Estimates, from a fitted model

# ML-estimated enthalpy of formation [eV/atom]
selenium tetrafluoride: -1.68
Cu0.99K0.01H: 0.09
KLi9Te3H4: -0.81
CaEu2O4 [Pnma]: -3.39
Ni2C2: 0.16
TiC0.99N0.01: -0.97
Rb3Be2F7: -3.36
Ti3Rh: -0.50
Si3Ag5 [I4/mcm]: 0.09
Y2Bi: -0.82
Ga4C3: 0.16
Mo3Fe: 0.03
Er2Fe3H15: -0.23
Bi2Se [Pn-3m]: -0.18
Li8Ta6O19: -2.89
MnP4S11 [P-1]: -0.42